Estimates, from a fitted model

Columns: ML-estimated nanoindentation hardness [GPa]; ML-estimated volume per atom [Å³]; ML-estimated linear thermal expansion coefficient [ppm/K]
TaNbRhCo, 6.6 14.9 8.9
ruthenium manganese silicide Ru1.9Mn0.1Si3 (Pbcn), 12 13.5 8.2
SrSbO2Br, 2.0 20 18.2
cobalt boride Co4B3, 14 8.4 11.2
Hf0.4Nb0.6C0.94, 25 11.6 7.4
scandium iridium palladium germanide Sc2Ir2Pd4Ge, 5.6 15.4 11.0
chromium gallium boride Cr2GaB2, 10 9.8 10.2
Y5Mg5Mn4Ga12Si6, 5.4 17.8 14.5
vanadium bismuth oxide VBi2O5, 3.0 14.5 12.0
Te4TiCuGa, 2.4 27 12.5
Mo0.768Ti0.032B1.9C0.1, 20 8.5 6.5
lutetium scandium oxide Lu3Sc5O12, 12 12.3 8.7
Ni0.9Cr0.1, 1.7 11.0 12.8
mercury praseodymium silver selenide HgPrAgSe3, 1.3 25 13.7
NbN0.9604Zr0.0196, 19 10.6 6.4
titanium zirconium carbide Ti0.5Zr0.5C, 26 11.8 7.8
niobium calcium arsenide Nb0.2Ca0.8As0.93, 4.1 25 14.4
Sb2.97N1.03, 2.4 24 13.1
ytterbium zirconium niobium oxide Yb6Zr6Nb4O31, 9 12.1 7.1
titanium niobium carbide Ti0.41Nb0.59C, 32 10.7 7.6
MnCdAg2, 1.4 17.7 20.5
Si4Al15Co3 (Im-3m), 7.4 15.2 13.6
Cu0.05P1.9Se2.8O0.1, 1.0 26 19.5
Sc(MnSi)2, 6.8 14.4 11.3